Machine-learning estimates, not calculations

According to surrogate r2SCAN+rVV10, Zr(0001) on LiCl(110) (rock salt structure) (remark: this method failed a lab check: a work of adhesion's change between two substrates) has an interfacial work of separation of 0.86 J m⁻².

At the surrogate r2SCAN+rVV10 level, C2/m Nb6C5(11-1) on Pm-3m LaZn(110) shows an interfacial work of separation of 3.2 J m⁻².